Estimates from a network trained on simulations for known or invented materials (not first-principles results).

| Crystal | Theory | Remark | Valence band offset of the first layer with respect to the second layer [eV] |
|---|---|---|---|
| silicon–Si0.875Ge0.09375Sn0.03125 heterointerface grown on Si(001) | ML-HSE06 + SOC | this method failed a lab check | -0.23 |